Machine-learning estimates, not calculations

Formula; Space group; Case; Functional; Remark; Result
sapphire (Al2O3); -; Mn on Al's site next to interstitial Mn; surrogate HSE06; shallow levels aren't counted; +3/+2 level, VBM-referenced 1.47 eV
HfZrO4; Pc; one Na atom in place of a host Hf atom directly beside an extra Li atom between lattice sites, an ordered alloy; estimated HSE06; -; pair binding energy for a Fermi level at mid-gap 1.1 eV
4H-SiC; -; Al on Si's site next to Be on C's site; ML-HSE06; shallow levels aren't counted; depth of the 0/-1 level below the CBM 2.18 eV
GeO2; P3121; vanadium migration by the interstitial mechanism, α-quartz, charge 0; estimated HSE06 hybrid DFT; -; migration barrier 1.1 eV